Surrogate-model predictions for possibly hypothetical materials:

According to ML-HSE, a-Te-As-Ge-Ga-Se (21 at.% As, 13 at.% Ge, 13 at.% Ga and 8 at.% Se, balance Te) (remark: a learned potential made the glass) has a predicted band gap (tail states excluded) of 1.5 eV.
At the ML-r2SCAN with HSE06 band edges level, an Ag-on-Te antisite defect in cubic lithium silver telluride (LiAgTe) in No. 216 (in the growth that favours it most) (remark: further charges may be stable) shows a formation energy (EF = Eg/2) of 2.1 eV.
At the ML-r²SCAN level, rhombohedral Al₇Y₁₁N₂O₂₄ in No. 146 shows a r2SCAN-calculated ε_inf of 3.9.
At the ML-r2SCAN with HSE06 band edges level, an Al-for-Si substitution in hexagonal Si₃N₄ (trisilicon tetranitride) in No. 176 (in the growth that favours it most) (remark: further charges may be stable) shows a formation energy (EF = Eg/2) of -0.1 eV.